Predictions of a model fitted to DFT for real and hypothetical materials (not first-principles results).

orthorhombic AlZr2Ru5 (Fmm2, #42) by ML-r²SCAN => ratio of bulk to shear moduli (K/G) 2.93
La2ScRuTi (P4/mmm) by ML-r²SCAN => ratio of bulk to shear moduli (K/G) 2.48
tetragonal Ca2La4Fe2CuN5 (P4/mmm, #123) by ML-r²SCAN => ratio of bulk to shear moduli (K/G) 1.89
orthorhombic Sr2V2O5 (Ama2, #40) by ML-r²SCAN+U => ratio of bulk to shear moduli (K/G) 1.92
tetragonal Sr6GaGe10Mo6 (I4/m, #87) by ML-r²SCAN => ratio of bulk to shear moduli (K/G) 1.72
TiO6Bi (P4/mmm) by ML-r²SCAN => ratio of bulk to shear moduli (K/G) 2.26
tetragonal ThAl6CuRh4 (P4/nbm, #125) by ML-r²SCAN => ratio of bulk to shear moduli (K/G) 2.04
rhombohedral BaSr3Li3 (R-3, #148) by ML-r²SCAN => ratio of bulk to shear moduli (K/G) 2.04
Zn2FeAlAsO3 (P4/nmm) by ML-r²SCAN => ratio of bulk to shear moduli (K/G) 2.35
hexagonal IrB (P-6m2, #187) by ML-r²SCAN => ratio of bulk to shear moduli (K/G) 2.69
rhombohedral TiNb(PO4)3 (R3c, #161) by ML-r²SCAN => ratio of bulk to shear moduli (K/G) 2.20
rhombohedral LiGdTe2 (R-3m, #166) by ML-r²SCAN => ratio of bulk to shear moduli (K/G) 1.69
Cs18CaNi4P14 (P21/c) by ML-r²SCAN => ratio of bulk to shear moduli (K/G) 1.92
trigonal Ce2CrMo2RuO12 (P3, #143) by ML-r²SCAN+U => ratio of bulk to shear moduli (K/G) 2.62
monoclinic YbTaO4 (P2/c, #13) by ML-r²SCAN => ratio of bulk to shear moduli (K/G) 2.17
Y3Nb3V3C4N3 (P2/c) by ML-r²SCAN => ratio of bulk to shear moduli (K/G) 1.59